Rough figures, taken from calculations and perturbed at random.

Approximate r2SCAN predicts the transition level ε(0/1-) measured from the VBM for the vacancy-Sr pair (V_{O}–Sr_{La}) in rhombohedral perovskite LaAlO3 to be about 3.65 eV.
Going by approximate HSE06, the transition level ε(1-/4-) measured from the VBM for the Mg-Mg pair (Mg_{Ti}–Mg_{Ti}) in anatase (TiO2) (remark: the host may rearrange around Mg_Ti–Mg_Ti(-1)) should be 1.83 eV.
Approximate r2SCAN transition level ε(0/1-) measured from the VBM for Ga on As's site next to Sn on Ga's site in zinc-blende GaAs (F-43m) (remark: Ga_As–Sn_Ga(0) can rearrange into a lower defect; Ga_As–Sn_Ga(-1) can rearrange into a lower defect): about 0.6 eV.
Here the transition level ε(4+/3+) measured from the VBM for Be on Ga's site next to N on O's site in β-Ga2O3 (C2/m) (remark: Be_Ga–N_O(+4) has rearranged away from the named sites; Be_Ga–N_O(+4) may not be converged; the host may rearrange around Be_Ga–N_O(+3); the host may rearrange around Be_Ga–N_O(+4)) is given by approximate HSE06 as 1.47 eV.
For the Si-Mg pair (Si_{Al}–Mg_{Al}) in rhombohedral LaAlO3 (No. 167), we find the approximate HSE06 transition level ε(2+/1+) measured from the VBM to be -0.12 eV.
For the vacancy-In pair (V_{Te}–In_{Cd}) in zinc blende CdTe, we find the approximate r2SCAN transition level ε(3+/1+) measured from the VBM to be about 0.05 eV.
The table lists the approximate r2SCAN transition level ε(2+/1+) measured from the VBM for the C-Al pair (C_{O}–Al_{Zr}) in monoclinic ZrO2 (No. 14) as 2.15 eV.
For Ca on Hf's site next to Y on Hf's site in monoclinic HfO2 (P21/c) (remark: the host may rearrange around Ca_Hf–Y_Hf(0); the host may rearrange around Ca_Hf–Y_Hf(-1)), we find the approximate HSE06 transition level ε(0/1-) measured from the VBM to be about 0.5 eV.
Method: approximate HSE06; property: transition level ε(2-/3-) measured from the VBM; structure: the H-Ti pair (H_{i}–Ti_{Hf}) in HfO2 (No. 29); value: 4.62 eV.
